Surrogate-model predictions

With ML-predicted r2SCAN+rVV10, we obtain for a TaRu(110)/As(0001) junction a work of separation (WoS) of 2.3 J m-2.
Calculations on I4/mmm NbPd3(101) on C2/m ZnV2O6(201) with ML-predicted r2SCAN+rVV10 (remark: this method failed a lab check: work of separation) yield a work of separation (WoS) of 3.1 J m-2.
With ML-predicted r2SCAN+rVV10, we obtain for a HfB$_2$(10-11)/WSi$_2$(101) junction a work of separation (WoS) of 4.6 J m-2.
Calculations on a Ni$_2$Ge(100)/Ta$_3$S$_2$(010) junction with ML-predicted r2SCAN+rVV10 yield a work of separation (WoS) of 1 J m-2.
Calculations on a TiAlN$_2$(001) [rock salt (100)]/ZrS(001) junction with ML-predicted r2SCAN+rVV10 yield a work of separation (WoS) of 1.2 J m-2.
Calculations on a V(110)/Mo$_3$B$_2$(100) junction with ML-predicted r2SCAN+rVV10 yield a work of separation (WoS) of 5.4 J m-2.
Calculations on a CoSi(111)/Mg$_2$SiO$_4$(101) junction with ML-predicted r2SCAN+rVV10 (remark: this method failed a lab check: work of separation) yield a work of separation (WoS) of 1.6 J m-2.
Calculations on a TaON(111)/YCuS$_2$(100) junction with ML-predicted r2SCAN+rVV10 yield a work of separation (WoS) of 1.3 J m-2.
With ML-predicted r2SCAN+rVV10, we obtain for a SrHg(100)/Nb$_3$Sn(100) junction a work of separation (WoS) of 2.1 J m-2.
Calculations on a Hf$_5$Ge$_3$(0001)/Ta$_2$C(0001) junction with ML-predicted r2SCAN+rVV10 yield a work of separation (WoS) of 4.3 J m-2.
Calculations on a ThNi$_2$(0001)/NiSb(0001) junction with ML-predicted r2SCAN+rVV10 yield a work of separation (WoS) of 4.5 J m-2.
With ML-predicted r2SCAN+rVV10, we obtain for an YCu$_5$(0001)/Mo$_2$N(001) junction a work of separation (WoS) of 3.2 J m-2.